Compound; Symmetry; System; Functional; Remark; Result
orthorhombic LiSbOS; No. 57; -; ML-r2SCAN + SOC; -; r2SCAN gap with the coupling 2.09 eV
orthorhombic SrCdF5; No. 19; -; ML-r2SCAN+U; -; gap slope with pressure -12 meV/GPa
Sc3Pt2Si4; C2/m; -; ML-DFT-r2SCAN; -; permittivity at 633 nm (ε2) 18.3
Ca2Si2Ag4B2S11; Pmn21; Ag vacancy; ML-DD-RSH-CAM; further charges may be stable; transition level below conduction band (0/-1) 2.92 eV
rhombohedral Ca3TiB2Pt5Rh3; No. 166; -; ML-DFT-r2SCAN; -; bulk over shear modulus 2.44
tetragonal Ce3Pu2Ti3PtO18; No. 123; -; ML-r2SCAN+U shifted to the HSE06 gap; -; onset of direct absorption at 10 per μm 2.98 eV
orthorhombic Fe2Ag2Pt; No. 71; -; ML-DFT-r2SCAN; -; states at the Fermi level 0.502 per eV per atom
orthorhombic KFeI3; No. 62; -; ML-r2SCAN+U+rVV10; -; electron mass (along c) 17.6 m_e
Sc6MnAl2Cr4Cu6; P-62m; -; ML-DFT-r2SCAN; -; resistivity times mean free path 23.5 ×10⁻¹⁶ Ω m²
rhombohedral Au4Ru2In; No. 166; -; ML-DFT-r2SCAN; -; interband ε2 (1 eV) 47.8
monoclinic ordered Hf0.5Ti0.5O2; No. 13; (10-1)-oriented surface; ML-DFT-r2SCAN; -; predicted gap at face 3.31 eV
Sr4PtAg3; Pmm2; -; ML-DFT-r2SCAN; -; density 5.95 g/cm³
monoclinic MnAl5GaNi6Ru; No. 6; -; ML-DFT-r2SCAN; -; interband ε2 (1 eV) 33.3
rhombohedral BaPdNi2Ga4; No. 166; -; ML-DFT-r2SCAN; -; reflectance (633 nm) 53.1 %
orthorhombic ScRhIrMg; No. 47; -; ML-DFT-r2SCAN; -; predicted band gap with spin-orbit coupling 0.00 eV
monoclinic Ag4Ni2F9; No. 15; -; ML-r2SCAN+U+rVV10; -; resistivity times mean free path 106 ×10⁻¹⁶ Ω m²